Estimates, from a fitted model

For each compound: ML-estimated band gap [eV]; ML-estimated melting temperature [K]; ML-estimated highest phonon frequency [cm⁻¹]; ML-estimated characteristic Debye temperature [K]; ML-estimated enthalpy of formation from the elements [eV per atom]
Fe3P2S8 = 1.5, 1146, 600, 300, -0.49
Li0.84Zn0.16Ge1.95Ga0.05N3 [Cmc21] = 3.7, 1593, 870, 630, -0.48
Cd0.91Be0.09Se = 1.9, 1372, 380, 190, -0.71
Fe2Si0.2Sn0.8Se4 = 0.63, 1089, 360, 210, -0.41
Hf0.02Zr0.98O2 = 5.3, 2812, 750, 580, -3.82
InH9N3F3 = 5.5, 543, 3000, 330, -0.96
KVNiO4 = 2.1, 1495, 900, 400, -2.11
BaLi2SnSe3.8S0.2 = 2.2, 1185, 380, 210, -1.32